Surrogate-model predictions

estimated HSE06 gives W on Hf's site next to interstitial Cr in m-HfO2 a binding energy (positive if they attract) (W_Hf(+2) + Cr_i(+1) → W_Hf–Cr_i(+3)) of -0.02 eV.